{"formula": "Ti₄O₃N₂", "sg": "P4/nmm", "xc": "ML-r2SCAN meta-GGA", "lowest plasmon energy ħω_pl [eV]": 4.6}
{"formula": "(0001)-oriented BiCrO₃ surface", "sg": "R3̄", "xc": "ML-r2SCAN meta-GGA", "average surface stress (f_xx + f_yy)/2 (positive in tension) [N/m]": 0.49}
{"formula": "LaMgCu₁₇", "sg": "R3m", "xc": "ML-r2SCAN meta-GGA", "largest principal plasma frequency [eV]": 4.54}
{"formula": "Y₂Pd₃CuSb₄", "sg": "P4̄m2", "xc": "ML-r2SCAN meta-GGA", "unscreened Drude plasma energy [eV]": 3.63}
{"formula": "La₂AgAs₄", "sg": "P4̄m2", "xc": "ML-r2SCAN+rVV10", "avg. Im ε_inter for λ from 800 to 2500 nm": 17.7}
{"formula": "La₆CaS₄", "sg": "Cmcm", "xc": "ML-r2SCAN meta-GGA", "volume-normalised absorption cross-section of a small spherical particle in water over 400–700 nm [μm²/μm³]": 38.4}
{"formula": "C₁₈H₁₂MnS₁₂", "sg": "P1̄", "xc": "ML-r2SCAN+rVV10", "interband ε_2 at 0.75 eV": 0.95}
{"formula": "YNaCr₂O₈", "sg": "I4̄m2", "case": "at T = 300 K", "xc": "ML-r2SCAN meta-GGA", "median phonon lifetime (heat-carrying modes) [ps]": 3.55}
{"formula": "Sc₃NiPd₂Sn₃", "sg": "P6̄2m", "xc": "ML-r2SCAN meta-GGA", "Debye temperature θ_D [K]": 346}
{"formula": "Be₃Zn₂TeSe₄", "sg": "Pnma", "case": "at T = 300 K", "xc": "ML-r2SCAN+rVV10", "lattice thermal conductivity at a grain size of 100 nm [W/(m K)]": 4.9}
{"formula": "MnGaAu", "sg": "I4/mmm", "xc": "ML-r2SCAN meta-GGA", "ρλ along the worst axis [×10⁻¹⁶ Ω m²]": 17.5}
{"formula": "YZr2Zn2Si7", "sg": "C2/m", "xc": "ML-r2SCAN meta-GGA", "interband ε_2 at 5 eV": 11.8}
{"formula": "Cu₂MgGeTe₄", "sg": "I4̄2m", "xc": "ML-r2SCAN+rVV10", "electron effective mass along the c axis [m_e]": 0.36}
{"formula": "Ce4Np3Bi4O17", "sg": "R3", "xc": "ML-r2SCAN meta-GGA", "hole mass parallel to the c-axis [m_e]": 29.6}
{"formula": "Sr₂InPt₄Ga₃", "sg": "P4̄m2", "xc": "ML-r2SCAN meta-GGA", "total solar absorptance of an opaque surface [%]": 32.8}
{"formula": "U2N2S", "sg": "P-3m1", "xc": "ML-r2SCAN meta-GGA", "dip reflectance [%]": 20.4}